formula & space group & case & functional & ionization potential (IP) [eV] \\
\hline
GaAsS4 & I-4 & (120) surface & ML-r2SCAN+rVV10 & 6.18 \\
(10$\bar{1}$) Ca$_{7}$BeIn$_{16}$Br$_{32}$ surface & C2/m & - & ML-DFT-r2SCAN & 5.58 \\